{"compound": "a-SiO₂/a-HfO₂ interface with Sc–Bi oxide interlayer (cation ratio 75:25)", "method": "ML-DFT-r2SCAN", "remark": "a learned potential made the glass; this method failed a lab check; the HfO2 is largely crystalline", "gate threshold voltage shift [V]": -0.307}
{"compound": "amorphous SiO2/HfO2 with an oxide layer of 50% Ca and 50% V", "method": "ML-DFT-r2SCAN", "remark": "a learned potential made the glass; this method failed a lab check; the HfO2 is largely crystalline", "gate threshold voltage shift [V]": -0.462}
{"compound": "a-SiO₂/a-HfO₂ interface with Sc–Sm oxide interlayer (cation ratio 75:25)", "method": "ML-DFT-r2SCAN", "remark": "a learned potential made the glass; this method failed a lab check; the HfO2 is largely crystalline", "gate threshold voltage shift [V]": -0.225}
{"compound": "amorphous SiO₂/HfO₂ interface with 10.9×10¹⁴ tungsten atoms per cm² added as an oxide layer", "method": "ML-DFT-r2SCAN", "remark": "a learned potential made the glass; this method failed a lab check; the HfO2 is largely crystalline", "gate threshold voltage shift [V]": -0.222}
{"compound": "amorphous SiO2/HfO2 with an oxide layer of 75% Cs and 25% Dy", "method": "ML-DFT-r2SCAN", "remark": "a learned potential made the glass; this method failed a lab check; the HfO2 is largely crystalline", "gate threshold voltage shift [V]": -1.769}
{"compound": "amorphous SiO2/HfO2 with an oxide layer of 75% Mg and 25% Hg", "method": "ML-DFT-r2SCAN", "remark": "a learned potential made the glass; this method failed a lab check; the HfO2 is largely crystalline", "gate threshold voltage shift [V]": -0.622}
{"compound": "amorphous SiO2/HfO2 with an oxide layer of 75% Y and 25% Ra", "method": "ML-DFT-r2SCAN", "remark": "a learned potential made the glass; this method failed a lab check; the HfO2 is largely crystalline", "gate threshold voltage shift [V]": -0.636}
{"compound": "amorphous SiO2/HfO2 with an oxide layer of 75% Sn and 25% Ce", "method": "ML-DFT-r2SCAN", "remark": "a learned potential made the glass; this method failed a lab check; the HfO2 is largely crystalline", "gate threshold voltage shift [V]": -0.168}